# Predictions of a model fitted to DFT (not calculations)

ML-r2SCAN run on YTa/a-Al2O3 interface, with 4.5 interfacial O atoms per nm² (remark: a learned potential made the glass) finished: W_sep (unrelaxed) = 3.1 J m⁻²
ML-r²SCAN+U run on Y3TaO6 in Cmc21, at 300 K finished: kL (no isotope scattering) = 5 W/m·K
ML-r²SCAN+U run on IrNiO6Pb2 in Pmm2 finished: predicted band gap = 0.0 eV
ML-PBEsol run on Mg12N3Sc2 in P-3m1 finished: room-temperature resistivity = 11 uOhm cm
ML-r2SCAN run on CaCuTe4TiV in P2_1/c finished: shear modulus G = 26 GPa
ML-r²SCAN+rVV10 run on CdInSbSe in R3m (remark: without LO-TO splitting) finished: highest Γ-point phonon frequency = 193 cm-1
ML-r2SCAN run on Re3Pb/a-HfO2 interface (remark: a learned potential made the glass; this method failed a lab check) finished: eWF = 4.4 eV
ML-r2SCAN run on S in Ta at 600 K finished: GB segregation free energy = -2.3 eV